the RbNdS2 (10-14)/BaO (100) interface was studied in ML-r2SCAN+rVV10 (remark: this method failed a lab check), where its work of separation equals 0.76 J/m².
Within ML-DFT-r2SCAN, Sr6Ni2Hg (Immm) is found to have an estimated band gap of 0.00 eV.
Within ML-DFT-r2SCAN, Au3Nb on amorphous ZrO2 (remark: a learned potential made the glass) is found to have a unrelaxed work of separation of 0.86 J/m².
NbCoRuSb (C222_1) was studied in ML-DFT-r2SCAN, where its estimated band gap equals 0.00 eV.
Within ML-r2SCAN+rVV10, the hexagonal MoTe2 (0001)/BaSnO3 (100) interface (remark: this method failed a lab check) is found to have a work of separation of 0.51 J/m².
Within ML-DFT-r2SCAN, Be2Si2SbP3 (C2) is found to have a bulk modulus of 89 GPa.
Within ML-DFT-r2SCAN, a CrB2 contact on InAlAs2 (110) is found to have an interface energy of 1.75 J/m².
Within ML-DFT-r2SCAN, non-crystalline (MgO)0.506(SiO2)0.345(Al2O3)0.149 (remark: a learned potential made the glass) is found to have a formation energy of -2.98 eV/atom.